Output of a DFT surrogate for materials that may not exist.

Within ML-r²SCAN with HSE06 band edges, Nb on Ga's site in Ga2MoO6 in P63/mcm (remark: further charges may be stable) is found to have a (0/-) thermodynamic transition level above the valence band edge of 2.88 eV. Within ML-r²SCAN+rVV10 with HSE06 band edges, PtSe2 (0001)/trigonal SiO2 (01-11) (remark: this method failed a lab check) is found to have a Schottky barrier height for electrons of 3.87 eV. Within ML-r²SCAN+rVV10 with HSE06 band edges, IrAs3 (100) covered by PbF2 (110) is found to have a band offset VBM(PbF2) − VBM(IrAs3) of -3.13 eV. The (02-21) surface of ZrNi4Al3 in R-3m was studied in ML-r2SCAN, where its WF equals 4.16 eV. Within ML-r2SCAN, ordered Zr2.5Ti0.5Mn2 in P4/mmm is found to have a Drude plasma energy ħΩ_p of 3.15 eV. Within ML-PBEsol, Zn3Al10Be2MgB6 in P4mm is found to have an intrinsic resistivity at 300 K of 10.2 μΩ cm. Within ML-r²SCAN+rVV10, ScPS4 in C2/m is found to have a predicted bandgap energy of 1.77 eV. Within ML-GW (G0W0@r²SCAN), NiZnSrF6 in C2 is found to have a predicted bandgap energy of 7.50 eV.